Approximate values: calculated results with some random noise added.

The energy relative to the main interface site (as an interstitial, in the interior of Si) that approximate HSE06 assigns to interstitial F at the Ge/Si(110) interface (1.59×10¹⁴ per cm²) is 0.00 eV.
The approximate PBE0 result for the binding energy (positive if they attract) (Y_Hf(-1) + Zr_Hf(0) → Y_Hf–Zr_Hf(-1)) of a Zr-for-Hf substitution paired with an Y-for-Hf substitution in monoclinic HfO2 (P2_1/c, No. 14) is 0.2 eV.
The approximate r2SCAN value of the migration barrier (in all three dimensions) for diffusion of interstitial Mn in ZnO (q = +2, unpaired electrons: 5) is about 1.18 eV.
Turning to v_O-mediated N_O diffusion in Al2O3 (C2/m, No. 12, θ-phase, q = +1), the approximate r2SCAN upper bound on the migration barrier (within the (1 0 0) plane) amounts to about 3.5 eV.
The short answer is that the approximate r2SCAN segregation energy (from the interior of Si0.5Ge0.5) for As in place of Ge or Si at the interface of Si0.5Ge0.5 on Si(001) (1.69×10¹⁴ per cm²) (remark: the alloy is an ordered stand-in) is -0.11 eV.
The table lists the approximate HSE06 metastable transition level below conduction band (+2/+1) for interstitial H paired with a F-for-O substitution in alpha-Al2O3 as about 1.83 eV.
For Te in Ir at 450 K, we find the approximate r2SCAN free energy of segregation to grain boundaries to be -1.48 eV.
